Machine-learning estimates, not calculations

crystal  method  remark  work of interfacial separation [J m⁻²]
Pm-3m YPt3(110) on Fm-3m Pd(110)  estimated r2SCAN+rVV10  -  3.67
FeNi(100) (P4/mmm) grown on ZnGa2O4(110) (Fd-3m)  estimated r2SCAN+rVV10  this method failed a lab check: work of separation  2.18
Y3Ge5(001) (Fdd2) grown on MgAl2C2(0001) (P-3m1)  estimated r2SCAN+rVV10  this method failed a lab check: work of separation  1.36
MgAu(110) (Pm-3m) grown on Ca(100) (Fm-3m)  estimated r2SCAN+rVV10  -  1.65
YPt3(110) (Pm-3m) grown on CdGeAs2(110) (I-42d)  estimated r2SCAN+rVV10  this method failed a lab check: work of separation  3.05
R-3m Ti8C5(01-12) on P-6m2 NbN(10-10)  estimated r2SCAN+rVV10  -  2.57
Ag(111) (Fm-3m) grown on FePt(101) (P4/mmm)  estimated r2SCAN+rVV10  -  2.56
Pm(0001) (P63/mmc) grown on Be(0001) (P63/mmc)  estimated r2SCAN+rVV10  -  2.74